Surrogate-model predictions for possibly hypothetical materials

ML-DFT (r2SCAN) gives the (211) RhY surface (Pm3̄m, No. 221) a work function of 3.13 eV.

ML-DFT (r2SCAN) predicts that the (100) cobalt disilicide surface (Cmce, No. 64) has a work function of 4.78 eV.

ML-DFT (r2SCAN) gives the (100) Ga₇PrSr₂ surface (C222, No. 21) a work function of 3.63 eV.

ML-DFT (r2SCAN) predicts that the (20-1) surface of Ca4NiAg (C2/c) has a work function of 2.84 eV.

ML-DFT (r2SCAN) predicts that the (301̄) In₂OTi surface (C2/c, No. 15) has a work function of 3.89 eV.

ML-DFT (r2SCAN) predicts that the (201̄) Ge₂Nb₅ surface (C2/c, No. 15) has a work function of 4.01 eV.

ML-DFT (r2SCAN) predicts that the (101̄1) Ge₃Nb₄Zr₂ surface (P6̄m2, No. 187) has a work function of 3.78 eV.

ML-DFT (r2SCAN) predicts that the (221̄) Se₄Zr₃ surface (C2/m, No. 12) has a work function of 3.81 eV.

ML-DFT (r2SCAN) gives the (110) CoNTi surface (P4/nmm, No. 129) a work function of 3.75 eV.

ML-RPBE gives the (105) RbSn₃Te₄ surface (I4/mmm, No. 139) a work function of 4.01 eV.

ML-DFT (PBEsol) predicts that the (111) HfPd surface (Cmcm, No. 63) has a work function of 4.13 eV.

ML-DFT (r2SCAN) gives the (231) Fe₄Ni surface (I4/m, No. 87) a work function of 4.29 eV.

ML-r2SCAN+rVV10 predicts that the (001) K₂Sb₃Te₆ surface (C2/m, No. 12) has a work function of 2.08 eV.

ML-DFT (r2SCAN) predicts that the (001) surface of Pd5AgSb (P4/mmm) has a work function of 4.78 eV.

ML-DFT (r2SCAN) gives the (011̄5) IrMo surface (R3̄m, No. 166) a work function of 4.75 eV.

ML-DFT (r2SCAN) gives the (111) surface of Dy3U2Ag4 (C2/m) a work function of 3.24 eV.

ML-DFT (r2SCAN) gives the (011̄3) BC₂₆SmTa₂₆ surface (P3̄m1, No. 164) a work function of 3.53 eV.

ML-DFT (r2SCAN) predicts that the (10-12) surface of ZnIn2 (P63/mmc) has a work function of 4.00 eV.

ML-r2SCAN+rVV10 predicts that the (101̄1) BiSbZr₂ surface (P6₃/mmc, No. 194) has a work function of 3.93 eV.

ML-DFT (r2SCAN) gives the (103) B₄V₄Y surface (P4₂/nmc, No. 137) a work function of 3.80 eV.

ML-DFT (r2SCAN) predicts that the (001) surface of La3ZrN4 (C2/m) has a work function of 2.33 eV.

ML-r2SCAN+rVV10 predicts that the (001) Ge₂La₆SeTe₃ surface (C2/m, No. 12) has a work function of 3.54 eV.

ML-DFT (r2SCAN) predicts that the (112) Au₂Mn₄RuTa surface (P4/mmm, No. 123) has a work function of 4.50 eV.

ML-DFT (r2SCAN) predicts that the (107) O₄Pd₅ surface (I4/mmm, No. 139) has a work function of 5.37 eV.

ML-r2SCAN+rVV10 gives the (001) Mo₄Pd surface (P2/m, No. 10) a work function of 4.67 eV.

ML-DFT (r2SCAN) predicts that the (001) AlIrSnZn surface (P2₁/m, No. 11) has a work function of 4.26 eV.

ML-DFT (r2SCAN) predicts that the (411) Co₃Ga₅ surface (I4/mcm, No. 140) has a work function of 4.45 eV.

ML-DFT (r2SCAN) gives the (001) surface of Zr4GeSi7 (P-1) a work function of 4.41 eV.

ML-DFT (r2SCAN) gives the (001) Ge₆Ni₂₅Pb₉ surface (P2₁2₁2, No. 18) a work function of 4.12 eV.

ML-DFT (r2SCAN) predicts that the (111) surface of SrIr2GaGe (P4/nmm) has a work function of 3.63 eV.

ML-r2SCAN+rVV10 predicts that the (101) surface of MgNiZr (Imma) has a work function of 3.56 eV.

ML-DFT (r2SCAN) predicts that the (112) Al₄Y₅Zn surface (P4/mmm, No. 123) has a work function of 3.49 eV.